ML-r2SCAN+U predicts that CaNiSe3 in R-3, #148 has an ε(0) of 20.0. ML-DFT (r2SCAN) predicts that the (001) surface of WAu in P4/nmm, #129 has a WF of 4.73 eV. an ML model of the study of adsorption in HSE06 (starting from r2SCAN's structures) gives the (001) surface of Sr2Ti5Sn4Rh6 in Immm, #71 a HSE06 adsorption energy of Cl of -2.13 eV. ML-DFT (r2SCAN) predicts that the (100) surface of CaAg2SnSe4 in I-4, #82 has a surface energy of 0.33 J m⁻². ML-DFT (r2SCAN) gives a crystalline MoOs gate electrode on amorphous ZrO2 (remark: a learned potential made the glass) an unrelaxed Wad of 2.89 J m⁻². ML-hybrid DFT (HSE06) predicts that RhTi3IrSe8 in C2, #5 has an estimated Eg of 0.09 eV. ML-r2SCAN+D3 gives amorphous S49Si9Se42 (remark: a learned potential made the glass) an estimated bandgap without tail states of 2.06 eV. ML-HSE06 on a learned potential's paths gives oxygen vacancy hopping in Lu3Cd2Cu6O11 in P-1, #2 (ion charge: -2, path: the easiest) a barrier height for migration of 0.85 eV. ML-r2SCAN+rVV10 predicts that non-crystalline SiBaON (33 at.% Si, 2.1 at.% Ba, 58.4 at.% O and 6.5 at.% N) (remark: a learned potential made the glass) has a dens. of 2.56 g cm⁻³. ML-hybrid DFT (HSE06) gives a missing vanadium atom (Va_V) in RbNa2VO4 in I-42m, #121 (remark: further charges may be stable) an acceptor ionization energy (0/−) of 3.61 eV. ML-PBEsol+U gives CrRu(BO3)2 in P2_1, #4 an ε(0) of 10.4. ML-DFT (PBEsol) predicts that the (10-12) surface of Ta2Si in P6_3/mmc, #194 has a surface energy of 2.65 J m⁻². ML-r2SCAN+rVV10 gives the (210) surface of SrHgTe2 in Pnma an ionization energy of 5.10 eV. ML-r2SCAN with HSE06 band edges gives HfNi2Ga on GaN(0001) (remark: this method failed a lab check) an n-type barrier height of 0.59 eV. ML-r2SCAN+rVV10 predicts that cubic LiBr (100) with a cubic BaZrO3 (100) overlayer (remark: this method failed a lab check) has an interfacial work of separation of 0.93 J m⁻². ML-DFT (r2SCAN) predicts that CrAlSe3 in P2_1/m, #11 (remark: without LO-TO splitting) has an ω_max(Γ) of 409 cm-1. ML-DFT (r2SCAN) gives a neutral missing phosphorus atom (v_P) in C4H10Cl2NOP in P2_1/c, #14 (P-rich) a defect formation enthalpy ΔHf of 5.06 eV. ML-DFT (r2SCAN) predicts that the (041) surface of Nb3V in Cmcm, #63 has a surface energy of 2.37 J m⁻². ML-r2SCAN+rVV10 gives RuAl (110) on top of GeO2 (101) (rutile structure) (remark: this method failed a lab check) an interfacial work of separation of 2.19 J m⁻². ML-DFT (r2SCAN) gives K2Sc3Tl3Bi2F20 in C2/c, #15 a shear elastic modulus of 18.4 GPa. ML-DFT (r2SCAN) predicts that Hf6NiP2 in P-62m, #189 has a room-temperature resistivity of 48 μΩ-cm. ML-r2SCAN+rVV10 predicts that Al2AmCl8 in P2/c has an E_form of -2.05 eV per atom. ML-DFT (r2SCAN) gives a HfNb gate electrode on amorphous Al2O3 (remark: a learned potential made the glass; this method failed a lab check) an effective work function of 3.71 eV. ML-r2SCAN, quasi-harmonic to first order gives Co2InSi2 in P-3m1, #164 a r²SCAN orientation-averaged coefficient of linear thermal expansion at 300 K of 10.4 ×10⁻⁶ K⁻¹. ML-r2SCAN+rVV10 predicts that Cs2AsTe2 in P2_12_12_1, #19 has a shear elastic modulus of 6.1 GPa. ML-r2SCAN+U and HSE06 predicts that CoCrF6 in R-3, #148 has an ε(0) of 5.79. ML-DFT (r2SCAN) predicts that a Hf3Mo gate electrode on amorphous ZrO2 (remark: a learned potential made the glass) has an unrelaxed Wad of 4.24 J m⁻². ML-hybrid DFT (HSE06) predicts that Tb6TcI10 in P-1, #2 (remark: 4f levels left out) has an estimated Eg of 0.46 eV. ML-r2SCAN+rVV10 with HSE06 band edges gives Cu (111) on top of ZrO2 (−111) (baddeleyite structure) an n-type barrier height of 1.55 eV. ML-DFT (r2SCAN) gives Sc4Co7Ge4 in P-43m, #215 a bulk modulus K of 137 GPa. ML-r2SCAN+rVV10 gives non-crystalline Se-Te-Si (31 at.% Te and 12 at.% Si, balance Se) (remark: a learned potential made the glass) a Young's modulus of elasticity of 14.6 GPa. ML-r2SCAN+rVV10 gives amorphous Al30H70 at 1.720 g/cm³ (remark: a learned potential made the glass) a formation energy E_f of -0.22 eV per atom.